Properties predicted by machine learning for materials that may not exist (not calculations).

## AlAs8Ga7 (F-43m), Mo incorporated on the As sublattice (Mo_{As})
an ML model of the study of a defect (r²SCAN, against HSE06's band edges) results
remark: further charges may be stable
E_form (mid-gap Fermi level, growth conditions favoring the defect): 2.97 eV

## K4MnO14V4Zn (P-4)
ML-r²SCAN+U results
shear modulus of elasticity: 16.0 GPa

## non-crystalline Si0.84Sc0.09Sr0.07O1.885
ML-HSE06 results
remark: a learned potential made the glass
predicted E_g including tail states: 5.76 eV

## Cs2Bi2W2SeSO16 (Pmm2)
ML-r2SCAN results
hole mass: 3.3 m_0

## Ge4Pd4Y3 (Immm), neutral Ge monovacancy (V_{Ge}), Ge-rich
ML-r2SCAN results
energy of formation: 2.21 eV

## ML MoS2 in contact with TaS2
ML-r²SCAN+rVV10 with HSE06 band edges results
remark: this method failed a lab check
Schottky barrier height for electrons: 1.71 eV

## TiTe in contact with GaN(000-1)
ML-r2SCAN results
interface energy: -0.86 J/m2

## Cu(111) in contact with rhenium trioxide-structured ReO3(110)
ML-r²SCAN+rVV10 results
remark: this method failed a lab check
work of separation: 0.92 J/m2

## monolayer SnSe2 on Sb(0001)
ML-r²SCAN+rVV10 results
W_ad (unrelaxed): 0.30 J/m2

## non-crystalline Si0.52Y0.35Ti0.13O1.825
ML-HSE06 results
remark: a learned potential made the glass
predicted E_g including tail states: 4.71 eV

## CuLi5Mn3S8Se2V (P212121)
ML-PBEsol results
bulk elastic modulus: 37.1 GPa

## amorphous La47Si27Ta26 oxynitride with 39% N
ML-r2SCAN results
remark: a learned potential made the glass
predicted E_g including tail states: 2.92 eV

## Zn2SnSe4 (I-4), Sm on Zn's site
ML-HSE06 results
remark: further charges may be stable; 4f levels left out
E(+/0) - E_VBM: 1.69 eV

## Ti4CS3 (Pm-3m), C and S on each other's sites, charge: 0
ML-r2SCAN results
close anti-site pair energy: 2.06 eV

## Ni(111) in contact with TiSi2(010) (C54 type)
ML-r²SCAN+rVV10 results
remark: this method failed a lab check
work of separation: 4.13 J/m2

## Hg3Mg2S6Zn (Pmna), antisite S on the Hg sublattice (S_{Hg})
ML-HSE06 results
remark: further charges may be stable
E(+/0) - E_VBM: 0.75 eV

## CoTe2 (P-3m1), neutral Te monovacancy (V_{Te}), Te-rich
ML-r²SCAN+rVV10 results
energy of formation: 1.66 eV

## CaFMnO4 (C2)
ML-r2SCAN results
ε_s: 8.5

## Co4Ni5Si (P4/m)
ML-r2SCAN results
bulk elastic modulus: 219 GPa

## Bi2O2S (P63mc)
ML-r2SCAN results
shear modulus of elasticity: 34.2 GPa

## CLiMg(11-3) surface (C2/c)
ML-r2SCAN results
surface energy σ: 0.70 J/m2

## Pd5Ag2Sn (I4/mmm), (001) surface
ML-r2SCAN results
surface energy σ: 1.37 J/m2

## Fm-3m Cu(110) on Pnma Sr2Ge(001)
ML-r²SCAN+rVV10 with HSE06 band edges results
remark: this method failed a lab check
Schottky barrier height for electrons: 0.41 eV

## InMo3O8 (Cm)
ML-r²SCAN+U results
m_e*: 5.0 m_0

## Au3NiO6 (Pmma)
ML-r²SCAN+U results
hole mass: 2.29 m_0

## fcc Ag, dilute limit of P doping
ML-r2SCAN results
E_sol relative to the pure solute element: 0.77 eV

## CoPd2Rh9 (P4/mmm)
ML-r2SCAN results
predicted VBM–CBM gap: 0.00 eV

## Nb3Ga in contact with c-BN(110)
ML-r2SCAN results
interface energy: 3.34 J/m2

## AgBi2Ca2NpO7Se4 (P-1), at 300 K
ML-r2SCAN results
κ_L (isotopically pure): 1.12 W m⁻¹ K⁻¹

## non-crystalline Mg11Te58Ti31
ML-r²SCAN with HSE06's shift results
remark: a learned potential made the glass; this method failed a lab check
predicted Tauc gap energy E_T: 1.44 eV

## ML PdSe2 in contact with Td-WTe2
ML-r²SCAN+rVV10 results
W_ad (unrelaxed): 0.28 J/m2

## ML antimonene in contact with Au(111)
ML-r²SCAN+rVV10 results
W_ad (unrelaxed): 0.95 J/m2